Q: What does ML-r²SCAN+rVV10 give for TiSi$_2$(010) (Cmcm)/WSe$_2$(0001)?
A: The interfacial dipole shift is -0.42 eV.

Q: What does ML-r²SCAN give for YNiBO in P4/nmm?
A: The VLT (10 nm film) is 43.5 %.